ML estimates.

formula	symmetry	case	functional	energy to exchange two nearby atoms [eV]
ordered AgGa0.5Al0.5O2	P-3m1, trigonal	(Al_Ga + Ga_Al) defect complex, charge: 0	ML-r²SCAN	-0.08
Ca2Si2Ga15	R-3m, rhombohedral	(Si_Ga + Ga_Si) defect complex, charge: 0	ML-r²SCAN	-0.08
Ta3Al	P-421m, tetragonal	(Al_Ta + Ta_Al) defect complex, charge: 0	ML-r²SCAN	0.37
Pd3Se2	Cmcm, orthorhombic	(Pd_Se + Se_Pd) defect complex, charge: 0	ML-r²SCAN	2.07
CaSn2O5	P-1, triclinic	(Ca_Sn + Sn_Ca) defect complex, charge: 0	ML-r²SCAN	1.62
Y2Zn9SnRh8O4	P-31m, trigonal	(Rh_Zn + Zn_Rh) defect complex, charge: 0	ML-r²SCAN	0.97
Fe3Cu	P-6m2, hexagonal	(Fe_Cu + Cu_Fe) defect complex, charge: 0	ML-r²SCAN	0.00
BaYGeIr2	Pmn21, orthorhombic	(Ge_Ir + Ir_Ge) defect complex, charge: 0	ML-r²SCAN	1.31
Cs2Pb3	C2/c, monoclinic	(Cs_Pb + Pb_Cs) defect complex, charge: 0	ML-r²SCAN	1.08
SrLaMnNbO6	Pc, monoclinic	(Nb_Sr + Sr_Nb) defect complex, charge: 0	ML-r²SCAN	3.40
Be2SiS4	I-42m, tetragonal	(Be_Si + Si_Be) defect complex, charge: 0	ML-r²SCAN	1.66
Lu4SiAs2Se	P2/m, monoclinic	(As_Si + Si_As) defect complex, charge: 0	ML-r2SCAN+rVV10	0.04
ScTa2CN2	P-3m1, trigonal	(C_Sc + Sc_C) defect complex, charge: 0	ML-r²SCAN	11.80
OsAs3	Im-3, cubic	(Os_As + As_Os) defect complex, charge: 0	ML-r²SCAN	4.09
Ru7GaSi16	Fm-3m, cubic	(Ru_Ga + Ga_Ru) defect complex, charge: 0	ML-r²SCAN	1.23
In2AlAs3	I-4m2, tetragonal	(Al_In + In_Al) defect complex, charge: 0	ML-r2SCAN+rVV10	-0.07
CoSnSbS3	P213, cubic	(Co_Sb + Sb_Co) defect complex, charge: 0	ML-r²SCAN	3.18
NbWAl6	P4/mmm, tetragonal	(W_Nb + Nb_W) defect complex, charge: 0	ML-r²SCAN	0.07
Ca3In7Ga3N12	Pm, monoclinic	(Ga_In + In_Ga) defect complex, charge: 0	ML-r²SCAN	-0.40
Ca2Mn8Fe2N9	P4/mbm, tetragonal	(Ca_N + N_Ca) defect complex, charge: 0	ML-r²SCAN	5.37
BaTaSbS6	P312, trigonal	(Sb_Ta + Ta_Sb) defect complex, charge: 0	ML-r2SCAN+rVV10	0.08
Li5Cu2Ge2	P-3m1, trigonal	(Cu_Ge + Ge_Cu) defect complex, charge: 0	ML-r²SCAN	0.77
Ti3In	Pm-3n, cubic	(In_Ti + Ti_In) defect complex, charge: 0	ML-r²SCAN	1.25
Zr5Bi3	Pnma, orthorhombic	(Bi_Zr + Zr_Bi) defect complex, charge: 0	ML-r²SCAN	2.38